Estimates for ideal, clean interfaces

Formula & Theory & Remark & Work of separation [J/m²] \\
\hline
Ti$_5$Si$_3$(10$\bar{1}$0)/WB$_2$(0001) interface & ML-estimated r2SCAN+rVV10 & - & 5.34 \\
Hf(0001)/MoN(11$\bar{2}$0) interface & ML-estimated r2SCAN+rVV10 & - & 4.79 \\
HoHg(110)/K$_2$PdCl$_4$(201) interface & ML-estimated r2SCAN+rVV10 & this method failed a lab check: work of separation & 1.6 \\
Ca(100)/TbMg(100) interface & ML-estimated r2SCAN+rVV10 & - & 1.67 \\
Li$_3$P(10$\bar{1}$0)/Cu$_2$CdSnTe$_4$(101) interface & ML-estimated r2SCAN+rVV10 & - & 0.81 \\
P-31m Ta2N(11-2-1) on R-3m Pt2Te3(0001) & ML-estimated r2SCAN+rVV10 & - & 1.65 \\
Sr(10$\bar{1}$1)/Cu(110) interface & ML-estimated r2SCAN+rVV10 & - & 1.99 \\
P-4m2 AlInP2(100) [zincblende (110)] on Fm-3m Mg2Si(110) & ML-estimated r2SCAN+rVV10 & - & 1.13 \\
Zr$_9$S$_2$(001)/V$_3$Sb(100) interface & ML-estimated r2SCAN+rVV10 & - & 3.77 \\
Sm(0001)/TiO$_2$(101) (I4$_1$/amd) interface & ML-estimated r2SCAN+rVV10 & this method failed a lab check: work of separation & 2.48 \\
BaMg$_2$P$_2$(0001)/hexagonal MoS$_2$(0001) interface & ML-estimated r2SCAN+rVV10 & - & 0.49 \\
ZrAl$_3$(001)/PdS(001) interface & ML-estimated r2SCAN+rVV10 & this method failed a lab check: work of separation & 2.73 \\
Cmcm TiSi2(010) on Pm-3n Cr3Si(100) & ML-estimated r2SCAN+rVV10 & - & 3.91 \\
LaCu$_2$(0001)/trigonal La$_2$O$_3$(01$\bar{1}$1) interface & ML-estimated r2SCAN+rVV10 & this method failed a lab check: work of separation & 0.98 \\
IrO$_2$(100)/Ta(100) interface & ML-estimated r2SCAN+rVV10 & - & 5.48 \\
Zn(0001)/TaSi$_2$(10$\bar{1}$1) (C40 type) interface & ML-estimated r2SCAN+rVV10 & this method has passed no lab check, and failed one on pairs that react & 2.13 \\
Cu$_3$Al(001)/CuAu(110) interface & ML-estimated r2SCAN+rVV10 & - & 2.86 \\
cubic CuI(110)/LaInO$_3$(100) interface & ML-estimated r2SCAN+rVV10 & - & 0.84 \\
YB$_2$(10$\bar{1}$1)/BaBiO$_3$(111) interface & ML-estimated r2SCAN+rVV10 & this method failed a lab check: work of separation & 3.67 \\
Ga(010)/SrO(001) (rock salt type) interface & ML-estimated r2SCAN+rVV10 & this method failed a lab check: a work of adhesion's change between two substrates & 0.81 \\
Fe(110)/CdGeAs$_2$(110) interface & ML-estimated r2SCAN+rVV10 & this method failed a lab check: work of separation & 2.46 \\
P63mc MoN(10-10) on R-3c Zr3O(10-11) & ML-estimated r2SCAN+rVV10 & - & 3.95 \\
Cu(111)/Cu$_2$GeS$_3$(010) interface & ML-estimated r2SCAN+rVV10 & this method failed a lab check: work of separation & 1.59 \\
AuI(001)/SrN$_6$(001) interface & ML-estimated r2SCAN+rVV10 & - & 0.18 \\